Properties predicted by machine learning for materials that may not exist (not first-principles results):

Cu2RuTe2 (I4/mmm, No. 139) was studied in ML-r2SCAN+rVV10, where its E_form equals 0.05 eV per atom. Within ML-DFT-r2SCAN, Ti7B10C2 (Immm, No. 71) is found to have an E_form of -1.07 eV per atom. Within ML-r2SCAN+rVV10, Zr2PTe (P63/mmc, No. 194) is found to have an E_form of -1.40 eV per atom. Ac2O2Te (I41/a, No. 88) was studied in ML-DFT-r2SCAN, where its E_form equals -3.27 eV per atom.